Approximate values: calculated results with some random noise added.

Going by approximate DFT-r2SCAN, the transition level above valence band (+1/0) for a complex of a F-on-O substitution and a Nb-on-Zr substitution in baddeleyite (zirconium dioxide) should be about 3.40 eV.
Applied to a N-on-O substitution in cubic scandia, approximate DFT-HSE06 gives the transition level above valence band (+4/+2) as 1.32 eV.
Here the transition level above valence band (+2/+1) for a complex of a S substitutional and a Sn substitutional in cubic diamond (carbon) is given by approximate DFT-HSE06 as about 2.17 eV.
In the approximate DFT-r2SCAN description of a complex of a P-on-Si substitution and a P-on-Si substitution in beta-silicon nitride, the transition level above valence band (0/-2) is about 3.84 eV.
Modelling a complex of a Mg-on-Hf substitution and a Ti-on-Hf substitution in ordered Hf0.5Zr0.5O2 (Pc, ordered alloy) (remark: the host may rearrange around Mg_Hf–Ti_Hf(+1)) with approximate DFT-HSE06, one finds that the transition level above valence band (+1/0) is 1.12 eV.
The transition level above valence band (-1/-2) that approximate PBE0 assigns to a complex of a Nb-on-Zr substitution and a Si-on-Zr substitution in baddeleyite (zirconium dioxide) (remark: some electrons of Nb_Zr–Si_Zr(-2) may be the host's own) is 5.36 eV.
Note that the approximate DFT-HSE06 transition level above valence band (+1/0) for a complex of a C-on-Ga substitution and a Sc-on-Ga substitution in wurtzite gallium(III) nitride is 3.62 eV.
Entry for a complex of a N-on-O substitution and a vacant Sc site in cubic scandia: approximate DFT-HSE06 transition level above valence band (0/-3) = about 3.01 eV.
If you need the transition level above valence band (+1/0) for a complex of an O self-interstitial and an O self-interstitial in baddeleyite (zirconium dioxide) (remark: O_i–O_i(0) is lower with its parts further apart), approximate DFT-r2SCAN gives about 0.39 eV.
Our approximate DFT-r2SCAN estimate of the transition level above valence band (0/-1) for a complex of a N-on-P substitution and a vacant Ga site in zinc-blende gallium(III) phosphide (remark: N_P–v_Ga can rearrange into a lower defect) is about 0.24 eV.
Here the transition level above valence band (+1/-1) for a complex of an interstitial N atom and an interstitial O atom in diamond cubic silicon is given by approximate DFT-r2SCAN as 0.3 eV.
Entry for a complex of an Al-on-Si substitution and an interstitial Cu atom in alpha-quartz silicon dioxide (remark: the host may rearrange around Al_Si–Cu_i(-2)): approximate DFT-HSE06 transition level above valence band (0/-2) = about 6.78 eV.
With exchange and correlation described by approximate DFT-HSE06, the transition level above valence band (+1/0) for a complex of a Be substitutional and a vacancy in carbon (C) (Fd-3m) is -0.2 eV.
Turning to a complex of a Sc-on-Hf substitution and an interstitial Cu atom in baddeleyite-type hafnia, the approximate PBE0 transition level above valence band (+2/+1) amounts to about 1.42 eV.
Next is a complex of an As-on-Te substitution and a Cl-on-Te substitution in zinc-blende cadmium telluride (F-43m) (remark: the host may rearrange around As_Te–Cl_Te(+2)), where approximate DFT-HSE06 puts the transition level above valence band (+2/0) at about 0.06 eV.
